The (20-3) surface plane of triclinic C9H10EuNO12 [P-1, no. 2] (from the bulk band edges) was studied in ML-HSE06, where its ionization potential (IP) equals 7.88 eV.